Rough figures, taken from calculations and perturbed at random.

If approximate r²SCAN (VASP, relaxed) is used for P_Ge at the a-Ti0.50(Si,Ge)0.50/Si0.5Ge0.5 contact (plane 2, site 3, 2 Ge + 2 Si neighbours, wide sample 1), the resulting segregation energy relative to the bulk is -0.87 eV.
The approximate r2SCAN result for the energy to transfer the dopant from the In0.5Ga0.5P interior to the interface of magnesium substituted for gallium or indium at the interface between In0.5Ga0.5P and the GaAs(001) substrate (areal density 0.78 × 10¹⁴ cm⁻²) is -0.11 eV.
As for the (B(Ga) + B(Ga)) complex in gallium nitride, the lowest total energy found for defects 4.5 Å apart minus that of the nearest pair in the 0 charge state with approximate r2SCAN comes out at -0.06 eV.
Property: binding energy (neutral defects, positive = bound); system: the (F(O) + F(O)) complex in anatase titanium dioxide; approximate HSE06 value: about -0.07 eV.
